Estimated by a model fitted to DFT

compound	method	remark	result
Cmcm YGe(010) on R-3m PdCoO2(01-12)	surrogate r²SCAN+rVV10	-	work of interfacial separation 2.6 J m⁻²
InGaAs2 (100) [zincblende (110)] grown on RbErS2 (10-14)	surrogate r²SCAN+rVV10	-	work of interfacial separation 0.6 J m⁻²
P4/mmm BaNb4O6(001) on Fm-3m Tl2PtCl6(100)	surrogate r²SCAN+rVV10	this method failed a lab check: work of separation	work of interfacial separation 0.7 J m⁻²
fcc Co (100) grown on SrTiO3 (100)	surrogate r²SCAN+rVV10	this method failed a lab check: work of separation	work of interfacial separation 2 J m⁻²
V3Sb (100) grown on TaO2 (100)	surrogate r²SCAN+rVV10	-	work of interfacial separation 2.5 J m⁻²
P63/mmc LiNbO2(0001) on Pnna SnWO4(010)	surrogate r²SCAN+rVV10	-	work of interfacial separation 1.2 J m⁻²
YGe (001) grown on TaBO4 (110)	surrogate r²SCAN+rVV10	this method failed a lab check: work of separation	work of interfacial separation 1.3 J m⁻²
CuBr (110) grown on BeS (110)	surrogate r²SCAN+rVV10	-	work of interfacial separation 0.2 J m⁻²
ZrH2 (101) grown on YSi (010)	surrogate r²SCAN+rVV10	-	work of interfacial separation 1.6 J m⁻²
Na (110) on Al-terminated Ti2AlN (0001) (211 MAX type)	surrogate r²SCAN+rVV10	this method has passed no lab check, and failed one on pairs that react	work of separation (WoS) 0.9 J m⁻²
VNi3 (101) grown on Bi2SiO5 (110)	surrogate r²SCAN+rVV10	this method failed a lab check: work of separation	work of interfacial separation 2.8 J m⁻²
β-W (111) grown on Nb3Ge (111)	surrogate r²SCAN+rVV10	-	work of interfacial separation 6.1 J m⁻²
SrRuO3 (010) grown on NdB3O6 (10-1)	surrogate r²SCAN+rVV10	this method failed a lab check: work of separation	work of interfacial separation 1.3 J m⁻²
Pb (111) on LaGaO3 (100) (orthorhombic perovskite type)	surrogate r²SCAN+rVV10	this method failed a lab check: a work of adhesion's change between two substrates	work of separation (WoS) 0.6 J m⁻²
NiSb2 (010) grown on CdP2 (100)	surrogate r²SCAN+rVV10	this method failed a lab check: work of separation	work of interfacial separation 0.9 J m⁻²
Im-3m Nb(111) on I4/mmm Ca4As2O(101)	surrogate r²SCAN+rVV10	this method failed a lab check: work of separation	work of interfacial separation 1.9 J m⁻²